Estimated by a model fitted to DFT

Formula & Method & Remark & Separation work [J/m2] \\
\hline
Ni3P (110) (I-4)/MgF2 (100) (P42/mnm) junction & estimated r²SCAN+rVV10 & this method failed a lab check: work of separation & 0.36 \\
CuGaS2 (101) (I-42d)/LuNbO4 (22-1) (C2/c) junction & estimated r²SCAN+rVV10 & - & 0.62 \\